Estimates, from a fitted model

For each compound: ML-estimated band gap [eV]; ML-estimated thermal conductivity [W/m·K]; ML-estimated high-frequency dielectric constant; ML-estimated polycrystalline bulk modulus [GPa]; ML-estimated volume per atom [Å³]
AgBiSeCl2 | 1.4 0.408 7.7 42.2 25
In6PbS10 (indium lead sulfide) | 1.8 1.08 7.7 56 22
cubic Y3In2Ga3O12 (yttrium indium gallium oxide) (Ia-3d) | 4.2 6.0 3.68 163 12.4
Cd2GeSe4 | 1.8 1.35 6.8 38.9 26
WTe0.05S1.95 | 2.0 75 11.4 58 18.0
SrYAgTe3 | 1.5 0.92 7.9 39.6 30
cubic In2FeS2.84Se1.16 (Fd-3m) | 1.3 1.82 7.0 56 23
K2Mg2Ge2O7 (P-31m) | 5.3 2.68 2.67 70 14.0
orthorhombic SrCdSnS4 (strontium cadmium tin sulfide) (Ama2) | 2.7 1.04 5.1 37.5 26
Co0.98Mn0.02O (cobalt manganese oxide) | 2.9 10.0 5.2 175 9.6
CaCs2Se8Sn3 | 2.0 0.499 5.3 16.9 33
orthorhombic Li0.9Zn0.1Ge1.98Ga0.02N3 (Cmc21) | 3.8 16.7 4.54 141 11.3
monoclinic NaCa2Nb3O9.95Se0.05 (P21/m) | 3.5 1.41 4.36 110 13.0
Al2Ag2Se3S | 2.7 0.58 5.5 59 23
Na1.001In4.386Se8.1823S0.4306 | 1.7 1.02 6.9 34.7 27
Sn0.54Ge0.46O2 | 4.0 38.4 3.91 223 10.7